Surrogate-model predictions

ML-r2SCAN+rVV10 run on I41md niobium arsenide (001) deposited on I-42m NiSi3P4(100) (remark: this method failed a lab check: work of separation) finished: work of interfacial separation = 3.24 J m-2
ML-r2SCAN+rVV10 run on I4/mmm Gd2BiO2(101) deposited on Pbcn rhodium(III) oxide (100) (remark: this method failed a lab check: work of separation) finished: work of interfacial separation = 2.37 J m-2
ML-r2SCAN+rVV10 run on P63/mcm Y5Si3(0001) on P63/mmc Li3P(10-10) (remark: this method failed a lab check: work of separation) finished: work of interfacial separation = 1.4 J m-2
ML-r2SCAN+rVV10 run on Pm-3m LaMg(100) deposited on Pm-3m cobalt aluminide (111) finished: work of interfacial separation = 3.45 J m-2
ML-r2SCAN+rVV10 run on Fm-3m CoSi2(111) on P63/mmc Na3As(0001) (remark: this method failed a lab check: work of separation) finished: work of interfacial separation = 0.92 J m-2
ML-r2SCAN+rVV10 run on R-3m antimony telluride (0001) deposited on Fm-3m cesium hexachloroplumbate(IV) (111) finished: work of interfacial separation = 0.24 J m-2
ML-r2SCAN+rVV10 run on P42/nmc zirconia(001) deposited on R-3c ferric oxide (0001) finished: work of interfacial separation = 1.22 J m-2
ML-r2SCAN+rVV10 run on P212121 BeO2H2(001) deposited on Fm-3m lithium fluoride (100) finished: work of interfacial separation = 0.33 J m-2
ML-r2SCAN+rVV10 run on I41md niobium phosphide (103) deposited on I4/mcm dicobalt boride (101) finished: work of interfacial separation = 3.29 J m-2
ML-r2SCAN+rVV10 run on Fm-3m magnesium oxide (100) deposited on F-43m boron phosphide (110) finished: work of interfacial separation = 0.45 J m-2
ML-r2SCAN+rVV10 run on P-6m2 tungsten mononitride (0001) deposited on Ibam silicon diselenide (010) (remark: this method failed a lab check: work of separation) finished: work of interfacial separation = 1.68 J m-2
ML-r2SCAN+rVV10 run on P4/mmm titanium aluminide (101) deposited on Pnnm Ti2Se(100) finished: work of interfacial separation = 2.89 J m-2